Ti$_{3}$Pt$_{4}$Bi$_{2}$Sb$_{2}$ (Immm) | ML-DFT (r2SCAN) | estimated band-gap energy 0.11 eV
LaInGa$_{2}$Ag$_{4}$ (R$\bar{3}$m) | ML-DFT (r2SCAN) | shear elastic modulus 20.6 GPa
V$_{4}$ZnPt$_{4}$Rh$_{7}$ (R$\bar{3}$m) | ML-DFT (r2SCAN) | shear elastic modulus 123 GPa
Al$_{3}$CuP$_{3}$C$_{2}$N$_{11}$ (I$\bar{4}$2m) | ML-hybrid DFT (HSE06) | estimated band-gap energy 3.70 eV
ZnInPF6 (C2) | ML-r2SCAN+U and HSE06 | ε$_{s}$ 11.4
BaAu$_{2}$O$_{4}$ (I4$_{1}$/a) | ML-GW (G0W0 from r2SCAN) | estimated band-gap energy 3.09 eV
Pd$_{3}$ScO$_{6}$ (Cmmm) | ML-r2SCAN+U+rVV10 | shear elastic modulus 64 GPa
MgSnVF$_{6}$ (P$\bar{1}$), T = 300 K | ML-r2SCAN+U | lattice thermal conductivity κ$_{l}$ in the absence of isotopic disorder 1.81 W/m-K